Surrogate-model predictions

| Formula | Theory | Remark | Work of separation [J/m²] |
|---|---|---|---|
| film of SiGe(110) (F-43m) on lithium peroxide (0001) (P6_3/mmc) | ML-estimated r2SCAN+rVV10 | - | 0.7 |
| film of YZn(100) (Pm-3m) on manganese arsenide (10-10) (P6_3/mmc) | ML-estimated r2SCAN+rVV10 | - | 2.5 |
| film of TiRu(100) (Pm-3m) on actinium(111) (Fm-3m) | ML-estimated r2SCAN+rVV10 | - | 3.4 |
| film of yttrium dihydride (110) (Fm-3m) on Ti2AlN(0001) (P6_3/mmc) | ML-estimated r2SCAN+rVV10 | - | 2 |
| film of tantalum diboride (10-11) (P6/mmm) on PtSb(10-11) (P6_3/mmc) | ML-estimated r2SCAN+rVV10 | - | 2.4 |
| film of vanadium pentoxide (001) (P2_1/m) on Li2CeP2(0001) (P-3m1) | ML-estimated r2SCAN+rVV10 | - | 0.9 |
| R-3c Ga2O3(01-12) on Fddd RuAl2(101) | ML-estimated r2SCAN+rVV10 | - | 2.1 |
| Fm-3m Ir2P(100) on F-43m BP(100) | ML-estimated r2SCAN+rVV10 | this method failed a lab check: work of separation | 5.7 |
| film of PdCu3(111) (Pm-3m) on zirconium(0001) (P6_3/mmc) | ML-estimated r2SCAN+rVV10 | - | 4 |
| film of hafnium ditelluride (0001) (P-3m1) on lutetium(10-10) (P6_3/mmc) | ML-estimated r2SCAN+rVV10 | - | 1.7 |
| I4/mmm Ca4Bi2O(001) on Fm-3m NaBr(100) | ML-estimated r2SCAN+rVV10 | - | 0.3 |
| Imm2 Cu2GeTe3(010) on F-43m CdSe(100) | ML-estimated r2SCAN+rVV10 | this method failed a lab check: work of separation | 0.4 |
| film of nickel carbide (01-12) (R-3c) on TbHg(111) (Pm-3m) | ML-estimated r2SCAN+rVV10 | - | 3.6 |
| La(111) on SiC(10−10) (4H structure) | ML-estimated r2SCAN+rVV10 | this method failed its lab check | 3.3 |
| Fm-3m Au(110) on Fm-3m ZrB12(110) | ML-estimated r2SCAN+rVV10 | - | 3.1 |
| Fm-3m Ir2P(111) on C2/m ZnV2O6(001) | ML-estimated r2SCAN+rVV10 | this method failed a lab check: work of separation | 1 |
| film of niobium disilicide (10-10) (P6_222) on Ti3AlN(110) (Pm-3m) | ML-estimated r2SCAN+rVV10 | - | 4.4 |
| film of Cu2CdSiTe4(001) (I-42m) on Ba2ZrO4(001) (I4/mmm) | ML-estimated r2SCAN+rVV10 | - | 0.8 |
| film of HoMg(100) (Pm-3m) on dizirconium silicide (101) (I4/mcm) | ML-estimated r2SCAN+rVV10 | - | 2.6 |
| film of YPt3(111) (Pm-3m) on TmAu(111) (Pm-3m) | ML-estimated r2SCAN+rVV10 | - | 3.2 |
| Pm-3m HfRu(110) on Aem2 Bi2TeO5(100) | ML-estimated r2SCAN+rVV10 | this method failed a lab check: work of separation | 2.7 |
| film of sodium bromide (100) (Fm-3m) on RbTmS2(0001) (R-3m) | ML-estimated r2SCAN+rVV10 | - | 0.2 |
| silver(001) bonded to lithium tantalate (10−10) | ML-estimated r2SCAN+rVV10 | this method failed a lab check: a work of adhesion's change between two substrates | 0.6 |
| film of nickel(II) sulfide (10-11) (R3m) on praseodymium nitride (100) (Fm-3m) | ML-estimated r2SCAN+rVV10 | this method failed a lab check: work of separation | 1.3 |
| Fm-3m Rb2PbCl6(110) on Cmcm Gd3NbO7(100) | ML-estimated r2SCAN+rVV10 | - | 1.7 |
| film of barium oxide (100) (Fm-3m) on lead iodide (0001) (P6_3mc) | ML-estimated r2SCAN+rVV10 | - | 0.2 |
| film of diiron boride (211) (I4/mcm) on ErMg(100) (Pm-3m) | ML-estimated r2SCAN+rVV10 | - | 3.3 |
| film of copper disulfide (100) (Pa-3) on germanium(100) (Fd-3m) | ML-estimated r2SCAN+rVV10 | this method failed a lab check: work of separation | 1.1 |
| Pm-3m Ti3InN(110) on C2/m Ga2O3(100) | ML-estimated r2SCAN+rVV10 | this method failed a lab check: work of separation | 2.6 |
| film of LaZn(110) (Pm-3m) on tetrapalladium sulfide (100) (P-42_1c) | ML-estimated r2SCAN+rVV10 | - | 3.6 |
| P63/mmc Zr2InN(10-10) on P63/mmc Mg(10-11) | ML-estimated r2SCAN+rVV10 | - | 1.3 |
| film of palladium(110) (Fm-3m) on Ti2AlN(0001) (P6_3/mmc) | ML-estimated r2SCAN+rVV10 | - | 5.3 |